## amorphous Al17.9Na12.5Hf8Zn6.2O55.4
ML-r²SCAN+rVV10 results
remark: a learned potential made the glass
energy of formation from the elements: -2.9 eV/atom

## amorphous CaAlTiSi (atomic ratio Ca:Al:Ti:Si = 53:25:14:8)
ML-r²SCAN results
remark: a learned potential made the glass
energy of formation from the elements: -0.1 eV/atom

## amorphous Ca18.9Si17.7Ba4.5O58.8
ML-r²SCAN+rVV10 results
remark: a learned potential made the glass
energy of formation from the elements: -3.2 eV/atom

## amorphous Zr52La39Ba9 oxide
ML-r²SCAN+rVV10 results
remark: a learned potential made the glass
energy of formation from the elements: -3.7 eV/atom

## amorphous Si:H (93 at.% Si and 7 at.% H, mass density 2.243 g cm⁻³)
ML-r²SCAN+rVV10 results
remark: a learned potential made the glass
energy of formation from the elements: 0.3 eV/atom

## amorphous In34.4Ti4.7O60.9
ML-r²SCAN+rVV10 results
remark: a learned potential made the glass
energy of formation from the elements: -2.0 eV/atom

## amorphous Lu7N3 (mass density 2.305 g cm⁻³)
ML-r²SCAN+rVV10 results
remark: a learned potential made the glass
energy of formation from the elements: -1.1 eV/atom

## amorphous FeNiBP (atomic ratio Fe:Ni:B:P = 71:9:12:8)
ML-r²SCAN results
remark: a learned potential made the glass
energy of formation from the elements: 0.0 eV/atom

## amorphous B16.7Si13.8Li11.3O58.2
ML-r²SCAN+rVV10 results
remark: a learned potential made the glass
energy of formation from the elements: -2.7 eV/atom

## amorphous Zr–La–O–N (22.4 at.% Zr, 19 at.% La, 29.3 at.% O and 29.3 at.% N)
ML-r²SCAN+rVV10 results
remark: a learned potential made the glass
energy of formation from the elements: -2.6 eV/atom

## amorphous AgSe (atomic ratio Ag:Se = 6:94)
ML-r²SCAN+rVV10 results
remark: a learned potential made the glass
energy of formation from the elements: 0.1 eV/atom

## amorphous Ge27.3Ba4.2Ti2.1Bi1.4O65
ML-r²SCAN+rVV10 results
remark: a learned potential made the glass
energy of formation from the elements: -2.0 eV/atom

## amorphous Ge37As20Se32Te11
ML-r²SCAN+rVV10 results
remark: a learned potential made the glass
energy of formation from the elements: 0.0 eV/atom

## amorphous InSbTe (atomic ratio In:Sb:Te = 5:8:87)
ML-r²SCAN+rVV10 results
remark: a learned potential made the glass
energy of formation from the elements: 0.1 eV/atom

## amorphous In19.8Si16.8O63.4
ML-r²SCAN+rVV10 results
remark: a learned potential made the glass
energy of formation from the elements: -2.4 eV/atom

## amorphous Al31.8Si5.2K3.2O59.8
ML-r²SCAN+rVV10 results
remark: a learned potential made the glass
energy of formation from the elements: -3.1 eV/atom

## amorphous Te25.9Bi4.1Zr4.1O66
ML-r²SCAN+rVV10 results
remark: a learned potential made the glass
energy of formation from the elements: -1.4 eV/atom

## amorphous W69Ge31
ML-r²SCAN results
remark: a learned potential made the glass
energy of formation from the elements: 0.4 eV/atom

## amorphous Si23.7B8.7Zr2.4O65.2
ML-r²SCAN+rVV10 results
remark: a learned potential made the glass
energy of formation from the elements: -2.9 eV/atom

## amorphous Hf–Si–Al–O–N (25.6 at.% Hf, 9.3 at.% Si, 2.2 at.% Al, 42.8 at.% O and 20.1 at.% N)
ML-r²SCAN+rVV10 results
remark: a learned potential made the glass
energy of formation from the elements: -2.8 eV/atom

## amorphous Ta62Zr18Si16Y4 oxide
ML-r²SCAN+rVV10 results
remark: a learned potential made the glass
energy of formation from the elements: -3.1 eV/atom

## amorphous Al33Hf26Ti23Lu18 oxide
ML-r²SCAN+rVV10 results
remark: a learned potential made the glass
energy of formation from the elements: -3.5 eV/atom

## amorphous GeAsTeSe (atomic ratio Ge:As:Te:Se = 25:15:18:42)
ML-r²SCAN+rVV10 results
remark: a learned potential made the glass
energy of formation from the elements: -0.1 eV/atom

## amorphous Ti57Zr43 oxide
ML-r²SCAN+rVV10 results
remark: a learned potential made the glass
energy of formation from the elements: -3.5 eV/atom